# Neural-network predictions for known or invented materials

ML-r²SCAN run on TiSnHf3 (Cmcm, No. 63) finished: plasma frequency = 2.6 eV
ML-r²SCAN run on Ru2CuZnMn4 (Pmmn, No. 59) finished: plasma frequency = 2.6 eV
ML-r²SCAN run on Rh3PdSn3Nb (P4/mmm, No. 123) finished: plasma frequency = 4.0 eV
ML-r²SCAN run on CuIrScY (F-43m, No. 216) finished: plasma frequency = 5.2 eV
ML-r²SCAN run on SnPd9Y2 (P4/mmm, No. 123) finished: r2SCAN plasma frequency = 3.4 eV
ML-r²SCAN run on Co3FeHf2 (R-3m, No. 166) finished: plasma frequency = 3.6 eV
ML-r²SCAN run on Sc4SeS3 (Pm-3m, No. 221) finished: plasma frequency = 6.2 eV
ML-r²SCAN run on Hf2Sc5Pd8Pt9Au6 (Cmmm) finished: plasma frequency = 3.5 eV